ML-DFT (LDA) gives Au3I (space group P6_3/mmc) an estimated band-gap energy of 0.00 eV.